Rough figures, taken from calculations and perturbed at random.

At the approximate HSE06 level, the E_bind (neutral defects, isolated defects minus complex) for a substitutional hafnium impurity at the lanthanum site paired with a substitutional hafnium impurity at the lanthanum site (Hf_La–Hf_La) in hexagonal lanthanum(III) oxide (No. 164) (remark: a level of Hf_La(0) may be missing) is 1.1 eV.
The approximate r2SCAN with HSE06 band edges Ec − EF at the interface for TiAl2 on a diamond(110) substrate (remark: this method failed its lab check) is about 4.8 eV.
Here the (+/0) thermodynamic transition level above the valence band edge for Fe on Ga's site next to Sc on Ga's site in wurtzite GaN (P63mc) is given by approximate HSE06 as 0.1 eV.
If approximate r2SCAN is used for Sb on Si's site next to interstitial Si in diamond cubic Si (Fd-3m), the resulting (3+/2+) thermodynamic transition level above the valence band edge is about -0.1 eV.
The entry for a molybdenum vacancy paired with interstitial hydrogen (V_Mo–H_i) in 2H-molybdenum(IV) sulfide (No. 194) records the approximate HSE06 E_bind (neutral defects, isolated defects minus complex) as 2.2 eV.
The approximate HSE06 number for the (+/-) thermodynamic transition level above the valence band edge of a substitutional silicon impurity at the aluminum site (Si_Al) in sapphire (aluminium oxide) is about 6.7 eV.
Result for a substitutional boron impurity at the silicon site paired with a substitutional phosphorus impurity at the germanium site (B_Si–P_Ge) in zinc-blende GeSi (No. 216, alloy in an ordered configuration) (remark: B_Si–P_Ge(0) can rearrange into a lower defect; B_Si(-1) can rearrange into a lower defect), approximate HSE06 level, E_bind (p-type limit, EF = Ev, isolated defects minus complex): about 0.26 eV.
With exchange and correlation described by approximate r2SCAN, the impurity-vacancy binding energy (positive for attraction) for the molybdenum–vacancy pair moving on the titanium sublattice in hcp titanium is 0.23 eV.
